{"compound": "BaIn2Se4", "space_group": "Fddd", "system": "Ge on In's site", "method": "ML-DD-RSH-CAM", "remark": "further charges may be stable", "ε(0/+) − E_v [eV]": 2.40}
{"compound": "antifluorite Be2C", "system": "P substitutional on C", "method": "ML-HSE06", "remark": "further charges may be stable", "ε(0/+) − E_v [eV]": 1.88}
{"compound": "triclinic Ba3BiN", "space_group": "#1", "system": "Bi antisite on the N site", "method": "ML-r²SCAN+rVV10 with HSE06 band edges", "remark": "further charges may be stable", "ε(0/+) − E_v [eV]": 0.32}
{"compound": "AlN", "space_group": "P42/mnm", "system": "Pt on Al's site", "method": "ML-HSE06", "remark": "further charges may be stable", "ε(0/+) − E_v [eV]": 1.71}